Machine-learning estimates, not calculations

[ML-predicted r2SCAN+rVV10] ScPt3(111)/BaAg5(11-21) interface: W_sep = 2.4 J/m²
[ML-predicted r2SCAN+rVV10] TiAlN2(110) [rock salt (100)]/InSb(100) interface (remark: this method failed a lab check: work of separation): W_sep = 0.8 J/m²